Q: What does ML-DFT-HSE06 give for the (100) Rb2AlYO4 surface (space group I-4, #82) (from the bulk band edges)?
A: The ionization energy is 6.1 eV.

Task: estimate the ML-RPBE result for the (110) CuInSiS4 surface (space group I-4, #82).
Answer: DFT-RPBE adsorption energy E_ads of N 1.7 eV

Q: What does ML-DFT-r2SCAN give for ScAg/H-terminated diamond(110)?
A: The specific interface energy γ_i is 0.2 J/m².

Q: What does ML-r2SCAN with hybrid band edges give for amorphous Si2Ta2O9 deposited on monolayer MoTe2 (remark: a learned potential made the glass; this method failed a lab check)?
A: The barrier height for electrons going from the semiconductor to the insulator is 0.7 eV.

Q: What does ML-r2SCAN+rVV10 give for the (11-20) surface of ZnInAsTe (space group R3m) (from the bulk band edges)?
A: The ionization energy is 5.2 eV.

Task: estimate the ML-r2SCAN+U result for ScFe3(BSe3)4 (space group P3121).
Answer: effective hole mass 1.7 m_0

Task: estimate the ML-DFT-r2SCAN result for the (110) Sr4AgAu2 surface (space group Cm, #8).
Answer: E_surf 0.5 J/m²

Task: estimate the ML-DFT-r2SCAN result for Ni5In3 (space group I4/mcm, #140).
Answer: ω_p 3.5 eV

Task: estimate the ML-DFT-r2SCAN result for Sr3Ni6Sn5 (space group Immm, #71).
Answer: ω_p 3.2 eV

Q: What does ML-r2SCAN+rVV10 give for Ag(001) on RuO2(110) (rutile structure) (remark: this method failed a lab check)?
A: The ideal work of separation is 1.5 J/m².

Q: What does ML-r2SCAN with HSE06 band edges give for Lu3Si5/N-terminated diamond(100) (remark: this method failed a lab check)?
A: The Schottky barrier Φ_n is 3.3 eV.

Q: What does ML-r2SCAN+rVV10 with HSE06 band edges give for monolayer Bi2Te3/ZrSiTe (remark: this method failed a lab check)?
A: The Schottky barrier Φ_n is -0.1 eV.

Task: estimate the ML-r2SCAN+rVV10 result for 48.2La2O3-33.6Al2O3-18.2ZrO2 glass (mol%) (remark: a learned potential made the glass).
Answer: per-atom formation energy -3.6 eV per atom

Q: What does ML-r2SCAN with HSE06's shift give for K0.75Mg0.18Si0.07O0.505N0.126 glass (remark: a learned potential made the glass; this method failed a lab check)?
A: The estimated Tauc-plot optical bandgap is 2.5 eV.

Task: estimate the ML-r2SCAN+rVV10 result for bilayer TiCoSO6 (remark: this method failed a lab check).
Answer: W_sep 0.41 J/m²

Q: What does ML-r2SCAN with hybrid band edges give for amorphous Mg0.7Sc0.3O1.15 deposited on GaSb (remark: a learned potential made the glass; this method failed a lab check)?
A: The barrier height for electrons going from the semiconductor to the insulator is 2.1 eV.